## ZnGa<sub>2</sub>O(BO<sub>3</sub>)<sub>2</sub> [R32]
ML-r2SCAN results
Young's modulus: 86 GPa

## RhIr2Te6 [C2/m]
ML-r2SCAN results
unscreened plasma energy (minimum over polarisation directions): 1.38 eV

## NiBe<sub>2</sub>GaTe<sub>4</sub> [I-42m], at 300 K
ML-r2SCAN+rVV10 results
volumetric heat capacity at constant volume: 1.55 MJ/(m³ K)

## glassy Ti<sub>54</sub>N<sub>32</sub>H<sub>14</sub> (ρ = 2.403 g/cm³)
ML-r2SCAN+rVV10 results
remark: a learned potential made the glass
avg. bond length: 2.127 angstrom